Machine-learning estimates for materials that may not exist:

Calculations on a film of Nb3Ga on GaN(10-10) with ML-r2SCAN yield an interface energy of 1.11 J/m². With ML-r2SCAN, we obtain for ordered Zr0.875Ti0.125Sc2O5 (Pc, #7) a static dielectric constant of 23.9. With ML-r2SCAN+D3, we obtain for glassy AsSbTeSe (atomic ratio As:Sb:Te:Se = 32:30:6:32) (remark: a learned potential made the glass) a predicted gap without tail states of 1.24 eV. Calculations on CuInS2(110) on PbTe(100) with ML-r2SCAN+rVV10 with HSE06 band edges yield a valence offset (film less substrate) of -0.31 eV.